Machine-learning estimates for real and hypothetical materials

Calculations on diamond(100) contacted by PdSb with ML-r2SCAN with HSE06 band edges (remark: this method failed a lab check) yield a Schottky barrier Φn of 4.45 eV. Calculations on an Y3CuTe5(010) slab [Cm] with ML-r2SCAN+rVV10 yield a VBM depth below vacuum of 4.96 eV. Calculations on Cd2SeTe(110) contacted by TiSb2 with ML-DFT-r2SCAN yield an interfacial energy of 0.64 J m-2. Calculations on amorphous Hf0.7La0.3O1.13N0.48 with ML-DFT-r2SCAN (remark: a learned potential made the glass) yield a total dielectric constant (electronic + ionic) of 23.6. With ML-DFT-HSE06, we obtain for the (001) surface of RbAg2F3 [Pmmn] (from the bulk band edges) a VBM depth below vacuum of 5.97 eV. With ML-r2SCAN+rVV10, we obtain for LuRhF6 [C2/m] an effective hole mass of 10.6 m_0. With ML-DFT-r2SCAN, we obtain for Ta2O5 [Cc] a static dielectric constant of 37.0. Calculations on Pd3ZnSb2 [P-3m1] with ML-DFT-r2SCAN yield a formation energy of -0.38 eV/atom. With ML-r2SCAN+rVV10, we obtain for cubic ScSe(100) on a monoclinic In6S7(001) substrate (remark: this method failed a lab check) an interfacial work of separation of 1.00 J m-2. With ML-HSE06+SOC, we obtain for the GaAsSb (Sb content 75%)/ZnMgSe (Zn content 50%) interface, coherently strained to (110)-oriented Cd0.9375Mg0.0625S (remark: this method failed a lab check) a conduction-band offset (Zn0.5Mg0.5Se minus GaAs0.25Sb0.75) of 0.01 eV. Calculations on KV2O5 [P2_1/m] with ML-DFT-r2SCAN yield an optical dielectric constant calculated with r2SCAN of 3.96. With ML-r2SCAN+rVV10, we obtain for monolayer BiOI on TaN(110) a work per unit area to rigidly separate the interface of 1.20 J m-2. With ML-r2SCAN with HSE06's shift, we obtain for amorphous Se76S15Ga9 (remark: a learned potential made the glass; this method failed a lab check) a predicted Tauc band gap of 1.41 eV. With ML-DFT-r2SCAN, we obtain for a Dy3Ir7B2(01-12) slab [R-3m] an E_vac − EF of 4.23 eV. With ML-r2SCAN+rVV10, we obtain for the (001) surface of AgHg2AlTe4 [I-42m] a VBM depth below vacuum of 5.29 eV. Calculations on BaMgSbBr [P4/nmm] (temperature: 300) with ML-DFT-r2SCAN yield a lattice contribution to the thermal conductivity at 300 K (directional average, single isotope per element, r2SCAN + BTE) of 2.48 W m-1 K-1.